Estimated by a model fitted to DFT

1. C-type Y2O3, B at a site normally held by Y as a nearest neighbour of substitutional Fe on the Y site: ML-predicted HSE06 complex binding energy for total charge -2 0.48 eV
2. zinc-blende SiGe, one I atom in place of a host Si atom with the Ga-on-Si substitution as its nearest neighbour, an ordered alloy: estimated HSE06 fixed-charge binding energy (q = +2) 0.76 eV
3. rutile GeO2, complex of K substituting for Ge and interstitial C: ML-estimated HSE06 fixed-charge binding energy for K_Ge(-1) + C_i(+2) → K_Ge–C_i(+1) 3.99 eV
4. tetragonal SrTiO3, C on O's site next to Na on Sr's site: estimated HSE06 complex binding energy for total charge -1 -0.02 eV
5. diamond, vacancy of C next to interstitial Ni: estimated HSE06 binding energy at E_F = the valence band's top 3.92 eV
6. anatase TiO2, vanadium at an interstitial site next to Ti-site Al: estimated hybrid DFT (HSE06) pair binding energy (positive means attraction) for (Al_Ti–vanadium_i)¹⁺ formed from Al_Ti¹⁻ + vanadium_i²⁺ 0.51 eV
7. wurtzite GaN, Ba_Ga-K_Ga complex: surrogate HSE06 binding energy (positive if they attract) (Ba_Ga(-1) + K_Ga(0) → Ba_Ga–K_Ga(-1)) 1.05 eV
8. bixbyite In2O3, S-on-O substitution as a nearest neighbour of I on the O sublattice: ML-predicted HSE06 charge-conserving binding energy for I_O(+1) + S_O(+6) → I_O–S_O(+7) -1.35 eV
9. zinc-blende AlAs [F-43m], extra, interstitial Cu atom beside Zr at an Al site: ML-predicted HSE06 pair binding energy at total charge 0 0.91 eV
10. silicon, Cr interstitial as a nearest neighbour of a single As atom replacing Si: estimated HSE06 binding energy (positive if they attract) (between neutral defects) 0.16 eV
11. monoclinic ZrO2 [P21/c], As on O's site next to interstitial vanadium (V, which isn't a vacancy): ML-predicted HSE06 E<sub>bind</sub> for neutral defects (positive if bound) 2.57 eV
12. 4H-SiC [P63mc], single Mn atom replacing C paired with substitutional Sc on the Si site at nearest-neighbour distance: estimated HSE06 pair binding energy for a Fermi level at the conduction band's bottom -0.22 eV
13. cubic Sc2O3 [Ia-3], Si substituting for O adjacent to Ge on the Sc sublattice: ML-predicted HSE06 binding energy of the neutral pair 3.35 eV
14. zinc-blende GaAs, Cr interstitial with one In atom in place of a host Ga atom as its nearest neighbour: surrogate HSE06 binding energy (attraction positive) for In_Ga(0) + Cr_i(0) → In_Ga–Cr_i(0) 0.08 eV
15. InP, defect pair of a vanadium interstitial defect and F substituting for P: surrogate DFT-HSE06 pair binding energy (n-type limit, E<sub>F</sub> = E<sub>c</sub>, isolated defects minus complex) 1.21 eV
16. orthorhombic Si2N2O, Se_O-H_i complex: surrogate HSE06 complex binding energy for total charge +1 0.48 eV
17. Hf0.5Zr0.5O2 in hafnia's polar orthorhombic form, with Hf and Zr in alternate (001) planes, C at a site normally held by O and In occupying one Hf site on neighbouring sites: ML-estimated HSE06 binding energy, neutral complex from neutral partners 3.06 eV
18. zinc-blende BAs, nearest-neighbor pair of a vacant arsenic site and hafnium replacing a boron atom: ML-estimated HSE06 complex binding energy with E_F at the conduction band's bottom 2.57 eV
19. α-Al2O3, extra Cl atom between lattice sites paired with the O_i defect at nearest-neighbour distance: surrogate HSE06 binding energy when E_F lies at mid-gap 0.98 eV
20. hexagonal La2O3, I_O-Cr_i pair: ML-predicted HSE06 binding energy (positive if they attract) (I_O(-1) + Cr_i(0) → I_O–Cr_i(-1)) 0.81 eV
21. baddeleyite-type HfO2, Na_Hf-Li_i pair: ML-HSE06 binding energy at E_F = the host's own trapped hole's level 0.11 eV
22. β-Si3N4, Be substituting for Si next to Sr substituting for Si: ML-predicted HSE06 neutral binding energy 2.38 eV
23. MgO [Fm-3m], extra, interstitial nitrogen atom beside copper in place of one magnesium atom: ML-estimated HSE06 binding energy (positive if they attract) (Cu_Mg(0) + N_i(0) → Cu_Mg–N_i(0)) 0.97 eV
24. wurtzite ZnO [P63mc], complex of the Sb_Zn substitutional defect and the Ga-on-O substitution at nearest-neighbour separation: ML-HSE06 binding energy evaluated at the conduction band's bottom 1.61 eV
25. β-Ga2O3, F_O substitutional defect and one P atom in place of a host Ga atom side by side: surrogate HSE06 binding energy (positive if they attract) (Fermi level at the conduction band's bottom) 0.55 eV
26. α-quartz SiO2, C_O-C_i complex: ML-HSE06 binding energy at E_F = mid-gap 4.28 eV
27. zinc-blende ZnS, V_S-Cu_i pair: ML-predicted HSE06 Fermi-level-dependent binding energy at the valence band's top -0.9 eV
28. crystalline InGaZnO4, with Ga and Zn ordered in rows, complex of Nb substituting for Zn and Y replacing a Ga atom: surrogate HSE06 energy released by the reaction Nb_Zn(+2) + Y_Ga(0) → Nb_Zn–Y_Ga(+2) 0.18 eV
29. wurtzite AlN, vacancy of Al next to interstitial Be: estimated HSE06 binding energy of the -1 complex 5.7 eV
30. In0.5Ga0.5As, with In and Ga in alternate (001) planes (the real alloy is mostly random), single As vacancy immediately neighbouring Al at a site normally held by Ga: ML-HSE06 binding energy (positive if they attract) (Al_Ga(0) + v_As(+1) → Al_Ga–v_As(+1)) 0.06 eV
31. ZrSiO4 [I41/amd], 1NN complex of Cu occupying one Si site with the Mn_Zr substitutional defect: surrogate HSE06 binding energy for Cu_Si(+1) + Mn_Zr(+1) → Cu_Si–Mn_Zr(+2) 0.5 eV
32. fluorite CeO2, Al_Ce-Ni_i complex: ML-HSE06 binding energy (positive if they attract) (Al_Ce(+1) + Ni_i(+3) → Al_Ce–Ni_i(+4)) 1.68 eV